Predictions of a model fitted to DFT (not calculations)

When BaTiO$_3$/Sr$_{0.5}$Pb$_{0.5}$TiO$_3$, coherently strained to (001)-oriented SrZrO$_3$ is calculated with an ML model of a dielectric-dependent hybrid with spin–orbit coupling (remark: this method failed a lab check), the valence band lineup (BaTiO$_3$ measured from Sr$_{0.5}$Pb$_{0.5}$TiO$_3$) is -0.47 eV.
When YRh$_2$ (110) deposited on PtGe (001) is calculated with ML-r2SCAN+rVV10 (remark: this method failed a lab check), the work of separation is 3.30 J m-2.